AcMgPuO6 (space group P312), Ac migration by the vacancy mechanism, charge: 2, path: the easiest by ML-r2SCAN+U on a learned potential's paths -> migration barrier 2.55 eV
C12H19N3O5 (space group C2), vacancy-mediated N self-diffusion, ion charge: 3, path: the easiest by ML-HSE06 on a learned potential's paths -> migration barrier 1.15 eV
UMnC2 (space group P4/nmm), vacancy-mediated C self-diffusion, path: the easiest by ML-r2SCAN on a learned potential's paths -> migration barrier 1.85 eV
MnAs2O4 (space group P4_2/mbc), vacancy-mediated Mn self-diffusion, ion charge: 2, path: the easiest by ML-HSE06 on a learned potential's paths -> migration barrier 0.97 eV
Ti2GaSi (space group Pmc2_1), vacancy-mediated Ti self-diffusion, path: the easiest by ML-r2SCAN on a learned potential's paths -> migration barrier 2.02 eV
Sc2CuB2O7 (space group P4_122), migration of the Sc interstitial, ion charge: 2, path: the easiest by ML-HSE06 on a learned potential's paths -> migration barrier 1.31 eV
Li2Nb3O3 (space group Amm2), migration of the Li interstitial, path: the easiest by ML-r2SCAN on a learned potential's paths -> migration barrier 0.39 eV
Hf3Si2 (space group P4/mbm), Hf migration by the interstitial mechanism, path: the easiest by ML-r2SCAN on a learned potential's paths -> migration barrier 0.49 eV
CdSiN2 (space group I-42d), migration of the Cd interstitial, ion charge: 2, path: the easiest by ML-r2SCAN on a learned potential's paths -> migration barrier 0.40 eV
CoInSe2 (space group I-42d), vacancy-mediated Co self-diffusion, ion charge: 1, path: the easiest by ML-r2SCAN on a learned potential's paths -> migration barrier 1.10 eV
strontium zirconate (space group Cccm), migration of the Sr interstitial, ion charge: 2, path: the easiest by ML-r2SCAN on a learned potential's paths -> migration barrier 1.23 eV
strontium cyanamide (space group Pnma), migration of the C interstitial, ion charge: 1, path: the easiest by ML-HSE06 on a learned potential's paths -> migration barrier 0.54 eV
magnesium titanate (space group R3c), vacancy-mediated O self-diffusion, ion charge: -2, path: the easiest by ML-r2SCAN on a learned potential's paths -> migration barrier 0.93 eV
MgSe (space group F-43m), Mg migration by the vacancy mechanism, charge: 2, path: the easiest by ML-r2SCAN+rVV10 on a learned potential's paths -> migration barrier 0.76 eV
Mo5S4 (space group I4/m), S migration by the vacancy mechanism, path: the easiest by ML-r2SCAN on a learned potential's paths -> migration barrier 1.96 eV
Be4TeSe3 (space group I-42m), Be migration by the vacancy mechanism, charge: 2, path: the easiest by ML-r2SCAN on a learned potential's paths -> migration barrier 1.45 eV
Hg2InN (space group P63/mmc), N migration by the vacancy mechanism, path: the easiest by ML-r2SCAN on a learned potential's paths -> migration barrier 1.51 eV
Ca4PoSe3 (space group R-3m), migration of the Po interstitial, ion charge: 1, path: the easiest by ML-r2SCAN on a learned potential's paths -> migration barrier 0.22 eV
YFe2Al3 (space group Cmcm), vacancy-mediated Fe self-diffusion, path: the easiest by ML-r2SCAN on a learned potential's paths -> migration barrier 1.52 eV
In8Sb7P (space group F-43m), In migration by the interstitial mechanism, charge: 3, path: the easiest by ML-r2SCAN+rVV10 on a learned potential's paths -> migration barrier 0.70 eV
cadmium orthovanadate (space group Cmce), vacancy-mediated O self-diffusion, ion charge: -2, path: the easiest by ML-r2SCAN on a learned potential's paths -> migration barrier 0.71 eV
CuAs2O6 (space group C2/c), vacancy-mediated As self-diffusion, ion charge: 2, path: the easiest by ML-HSE06 on a learned potential's paths -> migration barrier 1.41 eV
Y7Ga2Se2 (space group Imm2), vacancy-mediated Ga self-diffusion, path: the easiest by ML-r2SCAN on a learned potential's paths -> migration barrier 2.20 eV
NaMn7GaTe9 (space group Pmmn), vacancy-mediated Te self-diffusion, ion charge: -2, path: the easiest by ML-HSE06 on a learned potential's paths -> migration barrier 0.97 eV